# Neural-network predictions for real and hypothetical materials

At the ML-r²SCAN+rVV10 with HSE06 band edges level, LiNbO3(11-20)/CaO(100) shows a valence band offset (LiNbO3 relative to CaO) of -1.67 eV.
At the ML-r²SCAN+rVV10 with HSE06 band edges level, R3m InSe(0001) on P63mc CdBr2(0001) [4H polytype] shows a valence band offset (InSe relative to CdBr2) of 2.28 eV.